Surrogate-model predictions

Ti3AlC2(0001) [P63/mmc] grown on NaMgF3(010) [Pnma] by estimated r2SCAN+rVV10 (remark: this method failed a lab check: work of separation) => work of separation 1.11 J/m²
Fd-3m ZnRh2O4(100) on Cmce Ba2PdF6(100) by estimated r2SCAN+rVV10 => work of separation 1.46 J/m²
Tl(0001) on ZnWO4(010) (wolframite structure) by estimated r2SCAN+rVV10 (remark: this method failed a lab check: a work of adhesion's change between two substrates) => work of separation 0.5 J/m²
YbIn(110) [Pm-3m] grown on TiSi(001) [Pnma] by estimated r2SCAN+rVV10 => work of separation 2.11 J/m²
PtTe(0001) [R-3m] grown on Al(110) [Fm-3m] by estimated r2SCAN+rVV10 => work of separation 0.89 J/m²
Hf5Al3N(10-10) [P63/mcm] grown on YSi(010) [Cmcm] by estimated r2SCAN+rVV10 => work of separation 1.94 J/m²
interface between Ru(0001) and HfO2(110) (polar orthorhombic hafnia type) by estimated r2SCAN+rVV10 (remark: this method failed a lab check: a work of adhesion's change between two substrates) => work of separation 1.99 J/m²
CuCl(111)A [F-43m] grown on Ag2BaS2(0001) [P-3m1] by estimated r2SCAN+rVV10 => work of separation 0.39 J/m²
YMg(100) [Pm-3m] grown on SiSe2(010) [Ibam] by estimated r2SCAN+rVV10 (remark: this method failed a lab check: work of separation) => work of separation 2.95 J/m²
InTe(111) [Fm-3m] grown on VB2(10-11) [P6/mmm] by estimated r2SCAN+rVV10 => work of separation 1.37 J/m²
interface between NiAl(110) and FeB-structured TiSi(110) by estimated r2SCAN+rVV10 (remark: this method has passed no lab check, and failed one on pairs that react) => work of separation 2.71 J/m²
ZrTe(11-20) [P-6m2] grown on Nb2C(100) [Pnma] by estimated r2SCAN+rVV10 => work of separation 2.4 J/m²